Task: estimate the ML-r2SCAN+rVV10 result for the PtTe2–1L-SnS interface.
Answer: work per unit area to rigidly separate the interface 0.4 J/m2

Q: What does ML-r2SCAN+rVV10 give for the Tl(0001)–1L-WS2 interface?
A: The work per unit area to rigidly separate the interface is 0.4 J/m2.

Q: What does ML-r2SCAN+rVV10 give for the Zr(0001)–1L-MoS2 interface?
A: The work per unit area to rigidly separate the interface is 3.0 J/m2.

Task: estimate the ML-r2SCAN+rVV10 result for the NiSi2(110)–1L-WSSe (S side down) interface.
Answer: work per unit area to rigidly separate the interface 0.4 J/m2